Task: estimate the ML-HSE06 with spin–orbit coupling result for the junction between CdSSe (Se fraction 0.1875) and GaAsSb (Sb fraction 0.5625) grown on InAs0.156P0.844(001) (remark: this method failed a lab check).
Answer: band offset CBM(second layer) − CBM(first layer) 0.4 eV

Task: estimate the ML-DFT-r2SCAN result for SrPoO3 (Pna21).
Answer: estimated energy band gap 2.9 eV

Task: estimate the ML-DFT-r2SCAN result for the Ru(O) alloy at 550 K.
Answer: intergranular segregation free energy -1.5 eV

Q: What does an ML model of a learned potential give for melt-quenched amorphous SrO-SiO2-La2O3 (42.7 mol% SiO2 and 12.4 mol% La2O3, balance SrO)?
A: The mass density is 4.3 g/cm^3.

Task: estimate the ML-HSE06 with spin–orbit coupling result for the junction between SiGe (Ge fraction 0.875) and GaAsSb (Sb fraction 0.25) grown on GaAs(001) (remark: this method failed a lab check).
Answer: band offset CBM(second layer) − CBM(first layer) 0.0 eV

Task: estimate the ML model of a learned potential result for melt-quenched amorphous Ge11Se11Si5Te73.
Answer: mass density 5.2 g/cm^3

Q: What does ML-r²SCAN with HSE06 band edges give for a H antisite on the Y site (H_Y) in Y3Sc(OH)12 (Pm) (remark: further charges may be stable)?
A: The (+/0) donor level above the valence band is 1.2 eV.

Task: estimate the ML-r²SCAN+rVV10 result for monolayer Bi2Te3 on Sb(01-12).
Answer: energy per unit area to separate the interface into unrelaxed slabs 0.3 J/m^2

Q: What does ML-r²SCAN+rVV10 with HSE06 band edges give for monolayer BiOBr on WSi2(110) (remark: this method failed a lab check)?
A: The n-SBH is -0.6 eV.

Q: What does ML-r²SCAN+rVV10 give for melt-quenched amorphous Hf0.39Zr0.38Si0.23O2 (remark: a learned potential made the glass)?
A: The mass density is 6.3 g/cm^3.

Q: What does ML-DFT-HSE06 give for a S antisite on the In site (S_In) in ZIS (ZnIn2S4) (I-4) (remark: further charges may be stable)?
A: The (+/0) donor level above the valence band is 1.0 eV.

Task: estimate the ML-DFT-r2SCAN result for strontium metavanadate (SrV2O6) (C2/m).
Answer: electronic dielectric constant 3.8

Q: What does ML-r²SCAN+rVV10 give for melt-quenched amorphous SnO2-WO3-Ga2O3 (37.6 mol% WO3 and 17.6 mol% Ga2O3, balance SnO2) (remark: a learned potential made the glass)?
A: The mass density is 6.0 g/cm^3.

Task: estimate the ML-r²SCAN+rVV10 result for hexagonal MoTe2(0001)/tetragonal CuAlS2(110) (remark: this method failed a lab check).
Answer: interfacial work of separation 0.3 J/m^2

Q: What does ML-DFT-r2SCAN give for HfZr2Ni4Bi4 (I-42m)?
A: The hole eff. mass is 0.7 m_0.

Task: estimate the ML-r²SCAN+rVV10 result for orthorhombic Pd3Te2(110)/rhombohedral Sr2NBr(0001) (remark: this method failed a lab check).
Answer: interfacial work of separation 0.5 J/m^2